Calculated results with some random noise added

## β-Si3N4 in P63/m, single Mg atom replacing Si paired with H at an interstitial site at nearest-neighbour distance
approximate HSE06 results
binding energy associated with Mg_Si(-1) + H_i(+1) → Mg_Si–H_i(0): 1.04 eV

## SrTiO3 in I4/mcm, interstitial Ca atoms with charge +2, tetragonal
approximate r2SCAN results
migration enthalpy (in all three dimensions): 1.34 eV

## MgO (magnesium oxide), vanadium diffusing interstitially, q = +3, unpaired electrons: 2
approximate r2SCAN meta-GGA results
remark: In r2SCAN a form with the displaced host atom further from the guest, or the host further rearranged, lies up to 0.7 eV below the lowest compact form
3D migration barrier: 0.51 eV

## monoclinic HfO2, In on Hf's site next to Si on Hf's site
approximate HSE06 results
remark: some electrons of In_Hf–Si_Hf(-2) may be the host's own
transition level above valence band (-1/-2): 4.82 eV